Surrogate-model predictions

formula & functional & remark & work of separation [J/m²] \\
\hline
Zr3Te(110)/Ni3Si(110) & ML-predicted r²SCAN+rVV10 & - & 4.98 \\
I-42d CuAlS2(110) on Ama2 Sr2SnS4(100) & ML-predicted r²SCAN+rVV10 & - & 0.75 \\
Ag2ZnSnS4(103)/Ge(110) & ML-predicted r²SCAN+rVV10 & - & 1.33 \\
RuAl(100)/monoclinic HfO2(11-1) & ML-predicted r²SCAN+rVV10 & this method failed a lab check: work of separation & 2.19 \\